According to ML-r2SCAN+rVV10, GdBi17P6S18 [P1] has a bulk modulus K of 35 GPa.
According to ML-r²SCAN, amorphous CoFeB (atomic ratio Co:Fe:B = 48:18:34) (remark: a learned potential made the glass) has a mass density of 7.7 g/cm^3.